Output of a DFT surrogate:

interface of Ga0.875Al0.125As with In0.625Al0.125Ga0.25As0.25P0.75 grown on AlAs0.4375P0.5625(110) by ML-HSE06+SOC (remark: this method failed a lab check) -> valence band step from In0.625Al0.125Ga0.25As0.25P0.75 to Al0.125Ga0.875As 0.21 eV
GaAs0.0625Sb0.9375/In0.125Ga0.875As0.4375Sb0.5625 on InP(001) by ML-HSE06+SOC (remark: this method failed a lab check) -> valence band step from In0.125Ga0.875As0.4375Sb0.5625 to GaAs0.0625Sb0.9375 0.30 eV
interface of In0.4375Al0.5625As0.5P0.5 with Ga0.3125Al0.6875As grown on In0.4375Ga0.5625As(001) by ML-HSE06+SOC (remark: this method failed a lab check) -> valence band step from Al0.6875Ga0.3125As to In0.4375Al0.5625As0.5P0.5 -0.21 eV
interface of Ge0.40625Si0.59375 with Ge0.5Si0.5 grown on Si(110) by ML-HSE06+SOC (remark: this method failed a lab check) -> valence band step from Si0.5Ge0.5 to Si0.59375Ge0.40625 -0.09 eV
interface of MgTe0.3125Se0.6875 with Mg0.5Zn0.5Se grown on InAs(001) by ML-HSE06+SOC (remark: this method failed a lab check) -> valence band step from Zn0.5Mg0.5Se to MgSe0.6875Te0.3125 0.05 eV
interface of Ga0.4375In0.5625As with GaSb grown on GaSb(001) by ML-HSE06+SOC (remark: this method failed a lab check) -> valence band step from GaSb to In0.5625Ga0.4375As -0.40 eV
interface of GaP0.625As0.375 with AlP0.625As0.375 grown on ZnS0.8125Se0.1875(110) by ML-HSE06+SOC (remark: this method failed a lab check) -> valence band step from AlAs0.375P0.625 to GaAs0.375P0.625 0.56 eV
In0.625Ga0.375As/In0.5Al0.5As0.0625P0.9375 on InP(001) by ML-HSE06+SOC (remark: this method failed a lab check) -> valence band step from In0.5Al0.5As0.0625P0.9375 to In0.625Ga0.375As 0.54 eV
interface of InP0.4375As0.5625 with InP grown on GaAs0.3125Sb0.6875(001) by ML-HSE06+SOC (remark: this method failed a lab check) -> valence band step from InP to InAs0.5625P0.4375 0.24 eV
interface of In0.125Al0.0625Ga0.8125As0.75Sb0.25 with Al0.25Ga0.75As0.25Sb0.75 grown on GaSb(001) by ML-HSE06+SOC (remark: this method failed a lab check) -> valence band step from Al0.25Ga0.75As0.25Sb0.75 to In0.125Al0.0625Ga0.8125As0.75Sb0.25 -0.03 eV
interface of In0.1875Ga0.8125As0.8125Sb0.1875 with Ga0.5In0.5As grown on AlAs(001) by ML-HSE06+SOC (remark: this method failed a lab check) -> valence band step from In0.5Ga0.5As to In0.1875Ga0.8125As0.8125Sb0.1875 0.19 eV
interface of Ge0.4375Si0.5625 with Ge0.5625Si0.4375 grown on Si0.25Ge0.75(001) by ML-HSE06+SOC (remark: this method failed a lab check) -> valence band step from Si0.4375Ge0.5625 to Si0.5625Ge0.4375 -0.06 eV
Cd0.9375Mg0.0625S/AlAs on In0.4375Ga0.5625As(001) by ML-HSE06+SOC (remark: this method failed a lab check) -> valence band step from AlAs to Cd0.9375Mg0.0625S -1.16 eV
interface of Mg0.125Zn0.875Se with Al0.75In0.25P grown on GaAs(001) by ML-HSE06+SOC (remark: this method failed a lab check) -> valence band step from In0.25Al0.75P to Zn0.875Mg0.125Se -0.24 eV
In0.5Ga0.5As/AlAs0.25Sb0.75 on GaAs(001) by ML-HSE06+SOC (remark: this method failed a lab check) -> valence band step from AlAs0.25Sb0.75 to In0.5Ga0.5As -0.34 eV
Al0.5Ga0.5As0.5Sb0.5/In0.8125Ga0.1875P on Si0.25Ge0.75(001) by ML-HSE06+SOC (remark: this method failed a lab check) -> valence band step from In0.8125Ga0.1875P to Al0.5Ga0.5As0.5Sb0.5 0.78 eV